Estimates from a network trained on simulations for real and hypothetical materials (not calculations)

ML-r²SCAN predicts that tetragonal SiMo2Ir21 (I4/m, #87) has a shear modulus of 222 GPa.

ML-r²SCAN predicts that orthorhombic ScReSi2 (Pnma, #62) has a shear modulus of 100 GPa.

ML-r2SCAN+rVV10 gives monoclinic P6Li8N10 (P2_1/c, #14) a shear modulus of 64 GPa.

ML-r2SCAN+U gives MnSc2CoO6 (Pm) a shear modulus of 78 GPa.

ML-r²SCAN gives SrCuSn (F-43m) a shear modulus of 19 GPa.

ML-r2SCAN+rVV10 predicts that tetragonal BiAlAg2Te4 (I-4, #82) has a shear modulus of 9 GPa.

ML-r²SCAN predicts that rhombohedral ScLiS2 (R-3m, #166) has a shear modulus of 39 GPa.

ML-r²SCAN predicts that tetragonal Al6Sc2Sr (P4/mmm, #123) has a shear modulus of 48 GPa.